# Machine-learning estimates for known or invented materials

Calculations on amorphous LaO1.09N0.27 on top of GaP with ML-r2SCAN with hybrid band edges (remark: a learned potential made the glass; this method failed a lab check) yield an electron barrier of 0.6 eV.
Calculations on amorphous In0.8Ca0.2O1.4 on top of InAs with ML-r2SCAN with hybrid band edges (remark: a learned potential made the glass; this method failed a lab check) yield an electron barrier of 0.5 eV.
Calculations on amorphous Ti0.6Er0.4O1.8 on top of Si with ML-r2SCAN with hybrid band edges (remark: a learned potential made the glass; this method failed a lab check; 4f levels left out) yield an electron barrier of 0.5 eV.
With ML-r2SCAN with hybrid band edges, we obtain for amorphous Al0.5Ti0.5O1.5N0.17 on top of SiGe (remark: a learned potential made the glass; this method failed a lab check) an electron barrier of 0.7 eV.
With ML-r2SCAN with hybrid band edges, we obtain for amorphous Ga0.6Ti0.4O1.7 on top of 4H-SiC (remark: a learned potential made the glass; this method failed a lab check) an electron barrier of 0.0 eV.
Calculations on amorphous Si0.9In0.1O1.95 on top of 4H-SiC with ML-r2SCAN with hybrid band edges (remark: a learned potential made the glass; this method failed a lab check) yield an electron barrier of 1.6 eV.
With ML-r2SCAN with hybrid band edges, we obtain for amorphous Zr2Sc2O7 on top of Si (remark: a learned potential made the glass; this method failed a lab check) an electron barrier of 1.3 eV.
With ML-r2SCAN with hybrid band edges, we obtain for amorphous TbO0.91N0.39 on top of GaN (remark: a learned potential made the glass; this method failed a lab check; 4f levels left out) an electron barrier of 0.7 eV.
Calculations on amorphous In0.7Si0.3O0.66N0.66 on top of 4H-SiC with ML-r2SCAN with hybrid band edges (remark: a learned potential made the glass; this method failed a lab check) yield an electron barrier of -1.5 eV.
Calculations on amorphous Sc0.7Ga0.3O1.5 on 4H-SiC with ML-r2SCAN with hybrid band edges (remark: a learned potential made the glass; this method failed a lab check) yield an electron barrier of 0.4 eV.
Calculations on amorphous B2Hf2O7 on top of monolayer WSe2 with ML-r2SCAN with hybrid band edges (remark: a learned potential made the glass; this method failed a lab check) yield an electron barrier of 1.7 eV.
Calculations on amorphous Al0.7Mg0.3O0.98N0.25 on top of monolayer WSe2 with ML-r2SCAN with hybrid band edges (remark: a learned potential made the glass; this method failed a lab check) yield an electron barrier of 1.7 eV.
With ML-r2SCAN with hybrid band edges, we obtain for amorphous Ti0.8Ba0.2O1.8 on monolayer WS2 (remark: a learned potential made the glass; this method failed a lab check) an electron barrier of 1.1 eV.
Calculations on amorphous TmPO4 on top of GaN with ML-r2SCAN with hybrid band edges (remark: a learned potential made the glass; this method failed a lab check; 4f levels left out) yield an electron barrier of 3.6 eV.
Calculations on amorphous In0.8Ti0.2O1.6 on top of 4H-SiC with ML-r2SCAN with hybrid band edges (remark: a learned potential made the glass; this method failed a lab check) yield an electron barrier of -1.8 eV.
With ML-r2SCAN with hybrid band edges, we obtain for amorphous HfO1.22N0.52 on top of SiGe (remark: a learned potential made the glass; this method failed a lab check) an electron barrier of 1.4 eV.